crystal  symmetry  method  estimated band gap [eV]
Cd2CuGeTe4  R3  ML-r2SCAN+rVV10  0.00